In place of calculations or measurements, all entries below give a machine-learned model's estimate of what the named method would yield. Some random noise has been added.

If ML-estimated HSE06 is used for one Ti atom in an interstitial position in the first coordination shell of the vanadium interstitial in cubic BN, the resulting binding energy (separated minus paired, all defects neutral) is about 3.2 eV.
For the pairwise binding energy of a vacancy on the Ge sublattice in the first coordination shell of one Bi atom in place of a host Ge atom in quartz-type GeO2 (remark: all defects neutral), ML-estimated HSE06 yields 6.2 eV.
Our ML-estimated HSE06 estimate of the binding energy (neutral pair relative to its separate neutral parts, positive if bound) for the 1NN complex of one Se atom in place of a host O atom with the Ta-on-In substitution in crystalline InGaZnO4, with Ga and Zn ordered in rows is -0.20 eV.
In ML-estimated HSE06, the neutral-pair binding energy associated with the Fe_i defect with Ba on the Sn sublattice as its nearest neighbour in litharge-type SnO is about 0.4 eV.
We consider Bi substituting for Mo adjacent to substitutional C on the S site in MoS2 (P63/mmc), for which the ML-estimated HSE06 defect-pair binding energy (all species neutral, positive for attraction) is -0.1 eV.
Method: ML-estimated HSE06; property: defect-pair binding energy; structure: one Nb atom in an interstitial position and the Ag_B substitutional defect on neighbouring sites in cubic BN (remark: all defects neutral); value: about 4.81 eV.
In the case of a single Bi atom replacing O adjacent to the H_i defect in HfZrO4 (Pc), the binding energy (cost of moving the two defects far apart, all species neutral) from ML-estimated HSE06 is 2.5 eV.
The table lists the ML-estimated HSE06 binding energy (neutral pair relative to its separate neutral parts, positive if bound) for the first-neighbour pair formed by the Pt interstitial and the P_O substitutional defect in monoclinic ZrO2 as 4.1 eV.
The defect binding energy (pair and separate parts all uncharged, positive means bound) for a single S interstitial in the first coordination shell of a single F interstitial in InP, according to ML-estimated HSE06, is 0.72 eV.
The pair binding energy (energy of the isolated neutral defects minus that of the neutral pair) for a pair of adjacent defects in monolayer WS2 comprising a single W vacancy and an added Fe atom on top of the layer, according to ML-estimated HSE06, is 4.9 eV.
The association energy (energy released on pairing, with all species neutral) for a vacancy left by a missing S atom immediately neighbouring As on the W sublattice in bulk 2H-WS2, according to ML-estimated HSE06, is about 1.7 eV.
For the nearest-neighbour pair of La occupying one W site and one Pd atom in place of a host W atom in monolayer WS2, the pairing energy (isolated neutral defects minus neutral pair, positive if bound) expected from ML-estimated HSE06 is 1.62 eV.
Checked the ML-estimated HSE06 defect-pair binding energy (all species neutral, positive for attraction) for H on the O sublattice and the Hf interstitial on neighbouring sites in rutile SnO2 and got 0.75 eV.
ML-estimated HSE06 | Bi at a site normally held by La and an interstitial Cl atom on neighbouring sites in La2O3 | pair binding energy (energy of the isolated neutral defects minus that of the neutral pair) | 2.9 eV
ML-estimated HSE06 predicts the pair binding energy (energy of the isolated neutral defects minus that of the neutral pair) for F at an interstitial site immediately neighbouring Hf on the Ti sublattice in TiO2 (I41/amd) to be about 1.47 eV.
We consider an extra Cr atom between lattice sites and Cd at a site normally held by Ga side by side in Ga2O3, for which the ML-estimated HSE06 association energy (energy released on pairing, with all species neutral) is 4.40 eV.
